Approximate values: calculated results with some random noise added.

The short answer is that the approximate DFT-HSE06 Ec − ε(0/−) for In_Si–Zn_Si in diamond cubic Si is about 1.43 eV.
Note that the approximate DFT-HSE06 Ec − ε(0/−) for Si_Hf–v_O in HfSiO₄ (I4₁/amd) is about 2.4 eV.
Within the approximate DFT-HSE06 approximation, the Ec − ε(0/2−) for Mg_Sc–Hᵢ in C-type Sc₂O₃ takes the value about 1.85 eV.
Method: approximate DFT-HSE06; property: Ec − ε(2−/3−); structure: Sr_La–v_La in rhombohedral LaAlO₃ (R-3c) (remark: Sr_La–v_La(-2) has rearranged away from the named sites; the host may rearrange around Sr_La–v_La(-2)); value: about 4.16 eV.
